The following values are all machine-learning estimates of the named functional's results, rather than calculations or measurements. Some random noise has been added.

Next is the Pd-on-Si substitution paired with Co at an interstitial site at nearest-neighbour distance in Si (remark: all defects neutral), where estimated HSE06 puts the defect-pair binding energy at about 2.0 eV.
This section concerns LaAlO3 (R-3c) with an extra Ti atom between lattice sites sitting right next to a single Br atom replacing O, whose neutral binding energy (referenced to the two isolated neutral defects, positive if pairing is favoured) in estimated HSE06 is about -0.2 eV.
The short answer is that the estimated r2SCAN+rVV10 interfacial work of separation for Rh(001) in contact with AlF3(10-10) (rhombohedral trifluoride structure) across an interface containing 0.24 ML of H (remark: this method failed a lab check: a work of adhesion's change between two substrates) is about 0.24 J/m².
For Nb(110) on MgO(001) (rock salt structure) with 5.7e14 atoms/cm² of S where the two meet (remark: this method failed a lab check: a work of adhesion's change between two substrates), the film-substrate work of separation (including relaxation, with the impurity remaining on the surface where it is more stable) at the estimated r2SCAN+rVV10 level of theory is 0.6 J/m2.
Within estimated r2SCAN, the relaxed work of separation for Al(111) on TaN(11-20) (ε-TaN structure) with 10.0 O atoms per square nanometre trapped beneath the film (remark: not checked against measurements) comes to about 1.4 J/m².
Note on GeO2 (P3121) containing one S atom in an interstitial position and La on the Ge sublattice as nearest neighbours: neutral-pair binding energy (positive when the pair is more stable than its separate neutral parts) with estimated HSE06 is 2.85 eV.
Using estimated r2SCAN+rVV10, we find that the relaxed work of separation (cost per unit area of detaching the film, with the impurity on the more favourable face) for TaN-ended ε-Fe2N-type Ta2N(-12-11) covered first with 1.4e15 Cl atoms per square centimetre and then with Li(110) (remark: this method has passed no lab check, and failed one on pairs that react) is 0.37 J/m².
Next is Ir(111) on BaO-ended cubic perovskite-type BaSnO3(001) with F impurities at 1.2e15 cm⁻² between them (remark: this method failed a lab check: a work of adhesion's change between two substrates), where estimated r2SCAN+rVV10 puts the interfacial work of separation at 1.33 J/m2.
We consider In0.5Ga0.5As, with In and Ga in alternate (001) planes (the real alloy is mostly random) containing the As vacancy and one O atom in place of a host As atom as nearest neighbours, for which the estimated HSE06 neutral complex binding energy is 0.8 eV.
For Si substituting for As and an extra Cu atom between lattice sites side by side in zinc-blende AlAs, the estimated HSE06 complex binding energy (sum of the two neutral formation energies minus that of the neutral pair) is 1.7 eV.
Question: For amorphous Hf2La2O7 on Si(001) with one O atom in an interstitial position at the interface (remark: an idealized interface; a learned potential made the glass), what is the segregation energy in estimated r2SCAN? Answer: -1.2 eV.
This section concerns the Ni(111)-on-cubic perovskite-type KTaO3(110) interface carrying an amount of P equivalent to 1/2 ML (remark: not checked against measurements), whose relaxed interfacial work of separation in estimated r2SCAN is 0.7 J/m2.
Method: estimated HSE06; property: pair binding energy (neutral charge states, negative if unbound); structure: the 1NN complex of Mn at a site normally held by Zr with P occupying one Zr site in ZrSiO4; value: 5.5 eV.
This section concerns Ag at an interstitial site and interstitial Cl on neighbouring sites in Ge (Fd-3m), whose pair binding strength (energy by which the neutral pair lies below its separate neutral constituents) in estimated HSE06 is 1.2 eV.
For one S atom in an interstitial position at the interface of SiGe3(001) with an overlayer of amorphous ZrO1.71N0.19 (remark: an idealized interface; a learned potential made the glass), the estimated r2SCAN best-site segregation energy (interface minus semiconductor interior) is about -2.0 eV.
Going by estimated r2SCAN, the interface segregation energy (lowest-energy interface site minus semiconductor bulk site) for interstitial Zn at the junction of HfMo2 (relaxed from COD 1522747) and Si(001) (remark: an idealized interface) should be about -2.3 eV.
The predicted binding energy (separated minus paired, all defects neutral) for the Ce monovacancy in fluorite CeO2 after capturing an interstitial Mn atom, using estimated HSE06, is 5.3 eV.
